Estimates, from a fitted model

For each compound: ML-estimated fundamental band gap [electron-volts]; ML-estimated formation enthalpy [eV/at.]; ML-estimated volume per atom [Å³/atom]; ML-estimated bulk modulus [GPa]; ML-estimated Debye temperature [K]
K2O12Se3Sr2 = 4.7, -1.8, 15.81, 38.1, 294
BiO6RbTe2 = 3.2, -1.3, 17.86, 34.9, 219
Ba3Se4 = 1.8, -2.0, 32.7, 35.7, 181
KMg0.37W1.63S6 = 2.0, -0.79, 25.2, 19.9, 177
InSb0.83As0.17 = 0.12, -0.16, 33.0, 49.4, 211
Eu3Ag2Ti2Se2.4Te5.6 = 0.62, -1.2, 27.3, 41.6, 164
Ba7Ho2Nb4O22Zn2 = 3.8, -3.2, 14.07, 141, 394
EuMgPSe4 = 2.2, -1.2, 26.2, 34.9, 205